Estimated by a model fitted to DFT

surrogate HSE06 run on zinc-blende GaAs, complex of Be at a Ga site and Na substituting for Ga finished: binding energy (positive if they attract) (Be_Ga(-1) + Na_Ga(0) + h⁺ → Be_Ga–Na_Ga(0)) = 0.4 eV
surrogate HSE06 run on HfSiO4 (I41/amd), complex of the Mg-on-Hf substitution and P occupying one Hf site at nearest-neighbour separation finished: defect-pair binding energy for Mg_Hf(-2) + P_Hf(+1) → Mg_Hf–P_Hf(-1) = 0.91 eV
estimated HSE06 run on bixbyite Y2O3, first-neighbour pair formed by the Si_O substitutional defect and interstitial Na finished: binding energy (attraction positive) for Si_O(-1) + Na_i(+1) → Si_O–Na_i(0) = 0.64 eV
estimated HSE06 run on Hf0.5Zr0.5O2 in hafnia's polar orthorhombic form, with Hf and Zr in alternate (001) planes, Ca_Zr-Ti_Hf complex finished: binding energy for Ca_Zr(-2) + Ti_Hf(-1) → Ca_Zr–Ti_Hf(-3) = -0.19 eV
ML-estimated HSE06 run on Ge-I, Au_Ge substitutional defect and an interstitial Mn atom side by side finished: neutral-state association energy = 1.82 eV
ML-estimated HSE06 run on monoclinic HfO2 (P21/c), Ca_Hf-N_i pair finished: binding energy for Ca_Hf(0) + N_i(+3) → Ca_Hf–N_i(+3) = 1.04 eV
ML-estimated HSE06 run on wurtzite ZnO (P63mc), C occupying one Zn site as a nearest neighbour of Li at an interstitial site finished: binding energy in the neutral charge state = 0.87 eV
ML-predicted HSE06 run on β-Si3N4, Sn_Si-Mn_i pair finished: equilibrium binding energy at the valence band's top = 0.03 eV
ML-estimated HSE06 run on periclase (MgO), C in place of one O atom next to Zn replacing a Mg atom finished: binding energy at E_F = the conduction band's bottom = 0.72 eV
surrogate HSE06 run on diamond, nitrogen on the carbon site paired with an extra, interstitial beryllium atom finished: binding energy with pair and constituents neutral = 2.61 eV
ML-HSE06 run on α-Al2O3, Cd substituting for Al in the first coordination shell of the Be-on-Al substitution finished: complex binding energy with E_F at mid-gap = -0.32 eV
ML-estimated HSE06 run on cubic BAs, substitutional F on the As site and Ag at a site normally held by B on neighbouring sites finished: association energy for Ag_B(0) + F_As(+1) → Ag_B–F_As(+1) = 2.78 eV
surrogate HSE06 run on rutile GeO2, As substituting for Ge and the Hf-on-Ge substitution on neighbouring sites finished: binding energy (positive if they attract) (As_Ge(+1) + Hf_Ge(0) → As_Ge–Hf_Ge(+1)) = 0.12 eV
ML-predicted HSE06 run on 4H-SiC, B at a site normally held by C adjacent to Mg on the Si sublattice finished: charge-conserving binding energy for B_C(-1) + Mg_Si(0) → B_C–Mg_Si(-1) = 1.14 eV
ML-HSE06 run on Si-I, Te_Si-Li_i pair finished: charge-conserving binding energy for Te_Si(0) + Li_i(+1) → Te_Si–Li_i(+1) = 0.43 eV
estimated HSE06 run on c-In2O3, nearest-neighbour pair of substitutional Zr on the In site and a single Na atom replacing In finished: reaction energy gain for Na_In(-1) + Zr_In(+1) → Na_In–Zr_In(0) = 0.7 eV